Approximate values: calculated results with some random noise added.

The approximate r2SCAN with HSE06 band edges prediction for the barrier height ΦBn of the ZrIr2/Ge(111) metal-semiconductor junction (remark: this method failed its lab check) is 0.62 eV.
Modelling hexagonal Sr(0001) on tetragonal Bi2O2Se(103) (remark: this method failed a lab check: a barrier's change between two metals on one substrate) with approximate r2SCAN+rVV10 with HSE06 band edges, one finds that the barrier height ΦBn is -0.7 eV.
For Pm-3m TmMg(110) on P42/mnm FeGa3(101) (remark: this method failed a lab check: a barrier's change between two metals on one substrate; 4f levels left out), approximate r2SCAN+rVV10 with HSE06 band edges gives the barrier height ΦBn as 0.3 eV.
We report the approximate r2SCAN with HSE06 band edges barrier height ΦBn for TaPt2 on Ge(111) (remark: this method failed its lab check) as about 0.96 eV.
The barrier height ΦBn for a film of Ru(0001) on Ga2O3(100) (β-gallia type), according to approximate r2SCAN+rVV10 with HSE06 band edges, is 0.59 eV.
The predicted conduction band offset (Hf0.6Nb0.4O1.6N0.4 relative to GaN) for the interface between a-Hf0.6Nb0.4O1.6N0.4 and GaN (remark: a learned potential made the glass; this method failed a lab check: barrier for electrons), using approximate r2SCAN with hybrid band edges, is 0.70 eV.
Approximate r2SCAN with HSE06 band edges predicts the barrier height ΦBn for Nb5Si3 on 3C-SiC(110) (remark: this method failed its lab check) to be 0.7 eV.
Result for B32 LiGa(100) on cubic InSb(100) (remark: this method failed a lab check: a barrier's change between two metals on one substrate), approximate r2SCAN+rVV10 with HSE06 band edges level, barrier height ΦBn: 0.34 eV.
